Surrogate-model predictions

surrogate r2SCAN+rVV10 run on SrAg5(10-10)/Sn(110) finished: work of separation per unit area = 1.64 J m⁻²
surrogate r2SCAN+rVV10 run on RbF(100)/Ca3WO6(001) finished: work of separation per unit area = 1.09 J m⁻²
surrogate r2SCAN+rVV10 run on Pt(111) deposited on α-cristobalite-type SiO2(111) (remark: this method failed a lab check: a work of adhesion's change between two substrates) finished: interface separation energy = 0.67 J m⁻²
surrogate r2SCAN+rVV10 run on Mo2B(101)/Al(100) finished: work of separation per unit area = 4.28 J m⁻²
surrogate r2SCAN+rVV10 run on MgAu(110)/In(110) finished: work of separation per unit area = 1.34 J m⁻²
surrogate r2SCAN+rVV10 run on NbAu2(11-20)/Cr(111) finished: work of separation per unit area = 3.64 J m⁻²
surrogate r2SCAN+rVV10 run on Bi(01-12)/RbBr(110) (remark: this method failed a lab check: work of separation) finished: work of separation per unit area = 0.22 J m⁻²
surrogate r2SCAN+rVV10 run on ZnAl2O4(100)/SiGe(110) finished: work of separation per unit area = 2.26 J m⁻²
surrogate r2SCAN+rVV10 run on ScPtSb(110)/Mg2Si(110) finished: work of separation per unit area = 2.1 J m⁻²
surrogate r2SCAN+rVV10 run on HfTe5(010)/Sr2NI(0001) (remark: this method failed a lab check: work of separation) finished: work of separation per unit area = 0.34 J m⁻²
surrogate r2SCAN+rVV10 run on LaH2(111)/RuGa2(111) (remark: this method failed a lab check: work of separation) finished: work of separation per unit area = 1.72 J m⁻²
surrogate r2SCAN+rVV10 run on ThGe(100)/BaBr2(100) (remark: this method failed a lab check: work of separation) finished: work of separation per unit area = 0.55 J m⁻²